Estimated by a model fitted to DFT

S on Se's site next to W on Zn's site in zinc-blende ZnSe (space group F-43m) was studied in estimated HSE, where its association energy for neutral pair from neutral constituents (> 0 is attractive) equals 0.29 eV.